tetragonal ZrCu2 in I4/m / ML-r2SCAN meta-GGA / plasma energy ħω_p: 2.94 eV
monoclinic Sb12H9ClO4Pt in C2/c / ML-r2SCAN+rVV10 / m_h: 1.47 m0
Ba3Ru3O13 in I4/mmm / ML-r2SCAN+rVV10 / direction-averaged phonon thermal conductivity of the isotopically pure crystal at 300 K from the Boltzmann transport equation with r2SCAN: 1.16 W/mK
Na3Ag4RhF24 in P2/m / ML-r2SCAN meta-GGA / m_h: 11.8 m0
FeAs2Zn6 in C2/m / ML-r2SCAN meta-GGA / bulk modulus B_0: 74 GPa
amorphous Zr40Ti35Hf25 oxide / ML-r2SCAN+rVV10 (remark: a learned potential made the glass) / ρ: 6.02 g cm⁻³
monolayer phosphorene on graphite / ML-r2SCAN+rVV10 / work per unit area to rigidly separate the interface: 0.34 J m-2
MoIr in contact with GaP(110) / ML-r2SCAN meta-GGA / interfacial energy: 1.09 J m-2